Machine-learning estimates (not calculations):

formula; symmetry; case; method; remark; transition level above valence band (+1/0) [eV]
calcium pyroantimonate (Ca₂Sb₂O₇); Imma, #74; native oxygen interstitial; ML-HSE06 hybrid DFT; further charges may be stable; 1.0
GdFeO3-type RhBiO₃; -; bismuth-on-rhodium antisite; ML-HSE06 hybrid DFT; further charges may be stable; 0.5
Mg₆TlNaS₈; Fm3̄m, #225; sulfur-on-sodium antisite; ML-r²SCAN+rVV10 with HSE06 band edges; further charges may be stable; 1.2
WYCaBrO₅; Cc, #9; selenium-for-bromine substitution; ML-HSE06 hybrid DFT; further charges may be stable; 1.6
GaZn₂AgO₄; I4̄2m, #121; gadolinium-for-silver substitution; ML-HSE06 hybrid DFT; "further charges may be stable; 4f levels left out"; 1.6
InBi₃O₆; R3̄, #148; scandium-for-indium substitution; ML-HSE06 hybrid DFT; further charges may be stable; 0.3
SnSc₂Te₄; C2/m, #12; missing tellurium atom; ML-HSE06 hybrid DFT; further charges may be stable; 0.5
In₃BiS₄; Cc, #9; hydrogen interstitial; ML-HSE06 hybrid DFT; further charges may be stable; 1.2